Surrogate-model predictions

When R-3m Bi4Se3(0001) deposited on Imm2 copper germanium telluride (101) is calculated with estimated r2SCAN+rVV10, the W_sep is 0.5 J m-2.
We ran estimated r2SCAN+rVV10 on P63/mmc WB2(10-12) on Pm-3m HoMg(110) and found that its W_sep is 3.2 J m-2.
When Hf(0001) on O-ended PtCoO2(0001) (delafossite structure) is calculated with estimated r2SCAN+rVV10 (remark: this method has passed no lab check, and failed one on pairs that react), the W_sep is 5.9 J m-2.
We ran estimated r2SCAN+rVV10 on Cmcm Pd3S(001) deposited on I-42d copper gallium sulfide (101) (remark: this method failed a lab check: work of separation) and found that its W_sep is 1.5 J m-2.
We ran estimated r2SCAN+rVV10 on P63/mmc tungsten diselenide (0001) deposited on P2/c lutetium tantalate (010) and found that its W_sep is 0.3 J m-2.
We ran estimated r2SCAN+rVV10 on P4/mmm CuAu(001) deposited on I-43m tetracalcium trialuminate (100) (remark: this method failed a lab check: work of separation) and found that its W_sep is 1.1 J m-2.
We ran estimated r2SCAN+rVV10 on Pm-3m HoRh(100) deposited on P-3m1 neodymium oxyselenide (0001) (remark: this method failed a lab check: work of separation) and found that its W_sep is 1.8 J m-2.
When P-62m Pd2Ge(10-10) deposited on Im-3m lithium(110) is calculated with estimated r2SCAN+rVV10, the W_sep is 2.3 J m-2.
When Cmcm niobium monoboride (111) deposited on Pm-3m VIr3(110) is calculated with estimated r2SCAN+rVV10, the W_sep is 6.5 J m-2.
We ran estimated r2SCAN+rVV10 on P63/mmc holmium(0001) deposited on Pm-3m MgAg(110) and found that its W_sep is 2.2 J m-2.
We ran estimated r2SCAN+rVV10 on P4/mmm CoPt(101) deposited on I4/mcm Zr2Ni(211) and found that its W_sep is 4.5 J m-2.
When I4/mmm La2BiO2(103) deposited on Fm-3m lanthanum(100) is calculated with estimated r2SCAN+rVV10, the W_sep is 1.6 J m-2.
When Im-3m potassium(111) deposited on I4/mmm bismuth oxyselenide (101) is calculated with estimated r2SCAN+rVV10 (remark: this method failed a lab check: work of separation), the W_sep is 0.8 J m-2.
We ran estimated r2SCAN+rVV10 on Fm-3m PtIn2(111) deposited on Fd-3m Pd13Te3(111) and found that its W_sep is 3 J m-2.
We ran estimated r2SCAN+rVV10 on P42/mnm germanium dioxide (110) deposited on Fm-3m lead telluride (110) and found that its W_sep is 0.7 J m-2.
We ran estimated r2SCAN+rVV10 on Im-3m vanadium(110) deposited on Pm-3m niobium monoxide (100) and found that its W_sep is 4.7 J m-2.
When Fm-3m iridium(100) deposited on Pm-3n Nb3Au(100) is calculated with estimated r2SCAN+rVV10, the W_sep is 6.1 J m-2.
We ran estimated r2SCAN+rVV10 on Fm-3m HoAs(100) on Fm-3m ScAs(100) and found that its W_sep is 0.8 J m-2.
We ran estimated r2SCAN+rVV10 on Pm-3m YZn(110) deposited on I41/a CaZnF4(001) (remark: this method failed a lab check: work of separation) and found that its W_sep is 1.8 J m-2.
When Pm-3m HoMg(110) on I4/mcm TiSb2(112) is calculated with estimated r2SCAN+rVV10, the W_sep is 2.2 J m-2.
We ran estimated r2SCAN+rVV10 on I-4 InPS4(100) deposited on P21/c tricalcium tungstate (001) and found that its W_sep is 0.4 J m-2.
When Fm-3m gold(110) deposited on I4/mmm Ba2HfS4(001) is calculated with estimated r2SCAN+rVV10 (remark: this method failed a lab check: work of separation), the W_sep is 1 J m-2.
We ran estimated r2SCAN+rVV10 on P63/mmc Ti2AlC(0001) deposited on R-3m strontium nitride bromide (10-14) (remark: this method failed a lab check: work of separation) and found that its W_sep is 0.9 J m-2.
We ran estimated r2SCAN+rVV10 on a film of ruthenium(0001) on VSi-terminated trivanadium silicide (001) (remark: this method has passed no lab check, and failed one on pairs that react) and found that its W_sep is 5.8 J m-2.
We ran estimated r2SCAN+rVV10 on Cmcm Zr3AlN(001) on Im-3m Ta(110) and found that its W_sep is 3.7 J m-2.
When Pnma chrome carbide (001) deposited on I-42d zinc silicon arsenide (100) is calculated with estimated r2SCAN+rVV10 (remark: this method failed a lab check: work of separation), the W_sep is 2.3 J m-2.
We ran estimated r2SCAN+rVV10 on P63mc zinc sulfide (0001)A [4H polytype] deposited on P-3m1 MgBe2N2(0001) and found that its W_sep is 0.3 J m-2.
We ran estimated r2SCAN+rVV10 on Pm-3m VRh3(111) deposited on Fdd2 platinum tetrafluoride (010) (remark: this method failed a lab check: work of separation) and found that its W_sep is 3.4 J m-2.
When F-43m SiC(100) on I-42d CuPN2(101) is calculated with estimated r2SCAN+rVV10, the W_sep is 3.5 J m-2.
When Pnma dinickel germanide (101) deposited on P63/mmc cadmium(0001) is calculated with estimated r2SCAN+rVV10, the W_sep is 1.8 J m-2.
We ran estimated r2SCAN+rVV10 on Pnma chrome carbide (101) deposited on Pm-3m BaNbO3(100) and found that its W_sep is 2.7 J m-2.
We ran estimated r2SCAN+rVV10 on P63/mcm Zr5Si3(10-10) deposited on Pnma strontium metatantalate (001) (remark: this method failed a lab check: work of separation) and found that its W_sep is 2 J m-2.